| formula | symmetry | method | result |
|---|---|---|---|
| Sc4Ni2Ir | R-3m | ML-r2SCAN meta-GGA | solar absorptance of an opaque sample 46.0 % |
| Tl3AsO3S | R3c | ML-r2SCAN meta-GGA | mh* (ab plane) 3.03 mₑ |
| rock salt-type LiCl (001) covered by Ir (001) | - | ML-r2SCAN+rVV10 | interface spacing 2.56 Å |
| Cs3BAs2 | C2/c | ML-r2SCAN and r2SCAN+rVV10 | refractive index 2.13 |